These calculated values have been blurred a little, so none is exact

Compound & Space group & System & Theory & Remark & Result \\
\hline
fcc Pt & - & vacancy-assisted diffusion of substitutional niobium on platinum sites & approximate r2SCAN & The lowest form has the vacancy as far from the guest as the definition allows, so they may repel, and be kept together only by the definition & migration barrier (in all three dimensions) 2.39 eV \\
4H-SiC & P6$_3$mc, No. 186 & carbon–chlorine complex (CSi–ClC) & approximate HSE06 & C_Si–Cl_C(-1) can rearrange into a lower defect; C_Si–Cl_C can rearrange into a lower defect & binding energy (positive if they attract) (C_Si(0) + Cl_C(-1) → C_Si–Cl_C(-1)) 2.1 eV \\
hexagonal La$_2$O$_3$ & - & nitrogen diffusing interstitially, triply positive & approximate r2SCAN & - & migration barrier (within the (0 0 1) plane) 0.03 eV \\
diamond-cubic C & - & cobalt diffusing interstitially, singly positive, unpaired electrons: 2 & approximate HSE06 & - & migration barrier (in all three dimensions) 1.13 eV \\
CuAu-I ordered GaInAs$_2$ & P$\bar{4}$m2, No. 115 & zinc–vacancy complex (ZnGa–VGa), an ordered alloy & approximate HSE06 & Zn_Ga–v_Ga(-2) is lower with its parts further apart; the host may rearrange around Zn_Ga–v_Ga(-2); Zn_Ga–v_Ga can rearrange into a lower defect; v_Ga can rearrange into a lower defect & binding energy (positive if they attract) (Zn_Ga(-1) + v_Ga(-1) → Zn_Ga–v_Ga(-2)) 0.29 eV \\
cubic Y2O3 & Ia-3 & Ca on Y's site next to interstitial H & approximate HSE06 & - & binding energy (positive if they attract) (Ca_Y(-1) + H_i(+1) → Ca_Y–H_i(0)) 0.5 eV \\
2H-WS$_2$ & P6$_3$/mmc, No. 194 & nitrogen–niobium complex (NS–NbW) & approximate HSE06 & - & transition level above valence band (-1/-2) 0.37 eV \\
c-Si & - & tin–nickel complex ($\mathrm{Sn_{Si}}$–$\mathrm{Ni_{i}}$) & approximate HSE06 & Sn_Si–Ni_i(0) is lower with its parts further apart & binding energy (positive if they attract) (Sn_Si(0) + Ni_i(0) → Sn_Si–Ni_i(0)) 0.33 eV \\